# Predictions of a model fitted to DFT for possibly hypothetical materials (not first-principles results)

Calculations on W(110)/SrSnO$_{3}$(001) with ML-r2SCAN+rVV10 yield a metal–substrate distance of 1.18 Å.

Calculations on Ir(111)/BeO(11$\bar{2}$0) with ML-r2SCAN+rVV10 yield a metal–substrate distance of 2.34 Å.

Calculations on Fe(110)/tetragonal zirconia-structured ZrO$_{2}$(101) with ML-r2SCAN+rVV10 yield a metal–substrate distance of 1.47 Å.

With ML-r2SCAN+rVV10, we obtain for Cd(0001) on V-ended V3Si(001) (A15 structure) a metal–substrate distance of 2.00 Å.